Estimates for ideal, clean interfaces

When Al (111) (Fm3̄m)/SrAg₅ (112̄1) (P6/mmm) is calculated with ML-r2SCAN+rVV10, the work of interfacial separation is 1.83 J m-2.

When Mg₂Sn (110) (Fm3̄m)/CaWO₄ (101) (I4₁/a) is calculated with ML-r2SCAN+rVV10, the work of interfacial separation is 0.78 J m-2.